Values estimated by a neural network

Within ML-DFT-r2SCAN, Sc3O2F5 [Pnma] (at 300 K) is found to have a phonon frequency below which 50% of the heat is carried of 88.7 cm^-1. KScO2 [Pbcm] was studied in ML-DFT-HSE06, where its refraction index equals 1.81. Within ML-r2SCAN+rVV10, Ba4GdAl8Bi7O28 [P6_3/m] is found to have an E-modulus of 125 GPa. Within ML-DFT-r2SCAN, NiPt9Al2 [P4/mmm] is found to have a product of bulk resistivity and mean free path (ρ0λ) along the optimal axis of 9.8 ×10⁻¹⁶ Ω m².